Sb4SOF6 in C2/m was studied in ML-r²SCAN+rVV10, where its predicted band gap with spin-orbit coupling equals 2.55 eV.

Tl3Ca2PaSe6 in C2/m was studied in ML-r²SCAN+rVV10, where its predicted band gap with spin-orbit coupling equals 1.21 eV.

Within ML-HSE, BiScSe3 in R3c is found to have a predicted band gap with spin-orbit coupling of 1.12 eV.

La2AlSn13Rh3 in Pmm2 was studied in ML-r²SCAN, where its predicted band gap with spin-orbit coupling equals 0.00 eV.